A fitted model's guesses (not simulated directly)

crystal	theory	remark	mean cation coordination number
amorphous Si42Ba41Y17 oxide	ML-r2SCAN+rVV10	a learned potential made the glass	5.79
amorphous 48BaO·35SiO<sub>2</sub>·17GeO<sub>2</sub>	ML-r2SCAN+rVV10	a learned potential made the glass	5.68
amorphous Y58Si23Zr19 oxide	ML-r2SCAN+rVV10	a learned potential made the glass	5.94
amorphous Ta64Co36 oxide	ML-r2SCAN+rVV10	a learned potential made the glass	5.37
amorphous Sn48Ga39Zn13 oxide	ML-r2SCAN+rVV10	a learned potential made the glass	5.26
amorphous Bi48V43Al9 oxide	ML-r2SCAN+rVV10	a learned potential made the glass	5.33
amorphous 77.1SiO<sub>2</sub>·7.3Al<sub>2</sub>O<sub>3</sub>·11.2SrO·4.5Li<sub>2</sub>O	ML-r2SCAN+rVV10	a learned potential made the glass	4.24
amorphous 31.6Al<sub>2</sub>O<sub>3</sub>·53.9HfO<sub>2</sub>·14.5TiO<sub>2</sub>	ML-r2SCAN+rVV10	a learned potential made the glass	5.48
amorphous B37Ga33Al30 oxynitride with 27% N	ML-r2SCAN+rVV10	a learned potential made the glass	3.91
amorphous Sn87Ti13 oxide	ML-r2SCAN+rVV10	a learned potential made the glass	5.87
amorphous 54Al<sub>2</sub>O<sub>3</sub>·46Ta<sub>2</sub>O<sub>5</sub>	ML-r2SCAN+rVV10	a learned potential made the glass	5.06
amorphous 61SiO<sub>2</sub>·39HfO<sub>2</sub>	ML-r2SCAN+rVV10	a learned potential made the glass	4.69
amorphous Te50W24Nb22Pb4 oxide	ML-r2SCAN+rVV10	a learned potential made the glass	4.80
amorphous Al79Sc21 oxide	ML-r2SCAN+rVV10	a learned potential made the glass	4.84
amorphous 95.3ZrO<sub>2</sub>·4.7Al<sub>2</sub>O<sub>3</sub>	ML-r2SCAN+rVV10	a learned potential made the glass	6.39
amorphous Hf<sub>0.65</sub>Sc<sub>0.27</sub>Zr<sub>0.08</sub>O<sub>0.972</sub>N<sub>0.596</sub>	ML-r2SCAN+rVV10	a learned potential made the glass	5.86